Machine-learning estimates, not calculations

## hexagonal gallium nitride, vanadium at an interstitial site paired with a sulfur substitutional on nitrogen
ML-hybrid DFT (HSE06) results
remark: shallow levels aren't counted
(+4/+3) defect level above the top of the valence band: 0.81 eV

## bulk 2H-WSe2, H_i interstitial next to a Mn interstitial
ML-estimated HSE06 results
remark: shallow levels aren't counted
transition level above valence band (+1/0): 1.04 eV